Compound & Functional & Remark & Total dielectric constant (electronic + ionic) \\
\hline
amorphous 67.7HfO$_2$·20.5SiO$_2$·9.2GeO$_2$·2.6La$_2$O$_3$ & ML-DFT-r2SCAN & a learned potential made the glass & 14.2 \\
amorphous 43SiO$_2$·40.7GeO$_2$·16.3Y$_2$O$_3$ & ML-DFT-r2SCAN & a learned potential made the glass & 8.6 \\
amorphous 72.4Nb$_2$O$_5$·9.5La$_2$O$_3$·8.6Bi$_2$O$_3$·9.5SiO$_2$ & ML-DFT-r2SCAN & a learned potential made the glass & 22.9 \\
amorphous 42B$_2$O$_3$·19.3K$_2$O·31.9SiO$_2$·6.7Al$_2$O$_3$ & ML-DFT-r2SCAN & a learned potential made the glass & 5.15 \\
amorphous Si65N30H5 at 2.383 g/cm³ & ML-DFT-r2SCAN & a learned potential made the glass & 12.7 \\
amorphous Ge$_{25}$Si$_7$As$_{20}$Te$_{48}$ & ML-DFT-r2SCAN & a learned potential made the glass & 20.6 \\
amorphous 54.3La$_2$O$_3$·18.1Al$_2$O$_3$·13.8ZrO$_2$·13.8HfO$_2$ & ML-DFT-r2SCAN & a learned potential made the glass & 22.2 \\
amorphous Si61In27Al6Ca6 oxide & ML-DFT-r2SCAN & a learned potential made the glass & 7.21 \\
amorphous Y$_{41}$Sr$_{23}$Se$_{36}$ & ML-DFT-r2SCAN & a learned potential made the glass & 16.0 \\
amorphous (ZnO)$_{0.889}$(Ga$_2$O$_3$)$_{0.067}$(In$_2$O$_3$)$_{0.044}$ & ML-DFT-r2SCAN & a learned potential made the glass & 12.5 \\
amorphous 66ZnO·34ZrO$_2$ & ML-DFT-r2SCAN & a learned potential made the glass & 17.7 \\
amorphous Zn45Co39Al16 oxide & ML-DFT-r2SCAN & a learned potential made the glass & 12.2 \\
amorphous In57Zn40Ga3 oxide & ML-DFT-r2SCAN & a learned potential made the glass & 14.8 \\
amorphous La62Na33Ti5 oxynitride with 42% N & ML-DFT-r2SCAN & a learned potential made the glass & 23.1 \\
amorphous 67.5SiO$_2$·27.4Y$_2$O$_3$·5.1TeO$_2$ & ML-DFT-r2SCAN & a learned potential made the glass & 10.1 \\
amorphous B58La24Si18 oxynitride with 22% N & ML-DFT-r2SCAN & a learned potential made the glass & 9.9 \\